According to ML-r2SCAN meta-GGA, chromium manganese silicide (CrMnSi2) (space group P2_1) has an energy of cohesion of 4.33 eV/atom. According to ML-r2SCAN+rVV10, Zr8O2P (space group P-3m1) has an energy of cohesion of 6.54 eV/atom. At the ML-r2SCAN meta-GGA level, Ti6Nb4B9C2 (space group P2_1) shows an energy of cohesion of 6.90 eV/atom. According to ML-r2SCAN meta-GGA, intermetallic MgAg2Al2 (space group C2/m) has an energy of cohesion of 2.95 eV/atom. At the ML-r2SCAN+rVV10 level, zirconium scandium antimonide (Zr3ScSb5) (space group P6_3/mcm) shows an energy of cohesion of 4.80 eV/atom. According to ML-r2SCAN meta-GGA, barium niobium sulfide (BaNbS3) (space group P6_3/mmc) has an energy of cohesion of 5.13 eV/atom. According to ML-r2SCAN meta-GGA, intermetallic InCa3Ti (space group Pmmm) has an energy of cohesion of 2.83 eV/atom. At the ML-r2SCAN meta-GGA level, strontium oxide (Sr3O) (space group Cmme) shows an energy of cohesion of 3.37 eV/atom.